Estimated by a model fitted to DFT

Task: estimate the ML-estimated r2SCAN+rVV10 result for a TiN(100) (Fm-3m)/OsSi(100) (P2$_{1}$3) stack (remark: this method failed a lab check: work of separation).
Answer: work of separation 2.8 J/m2